# Surrogate-model predictions (not simulated directly)

[ML-r2SCAN shifted to the HSE06 gap] SrAgF4 [C2/m]: birefringence in the long-wavelength limit = 0.218
[ML-DFT-r2SCAN] PdSi2O6 [Pnma]: highest longitudinal-optic (LO) polar mode frequency = 1115 cm-1
[ML-DFT-r2SCAN] Mg2Ni6InAl [P2/m]: width of the hyperbolic frequency range = 0.000 eV
[ML-r2SCAN with HSE06's shift] amorphous Ca52Co34Zr14 oxide (remark: a learned potential made the glass; this method failed a lab check): refractive index at a wavelength of 633 nm = 1.958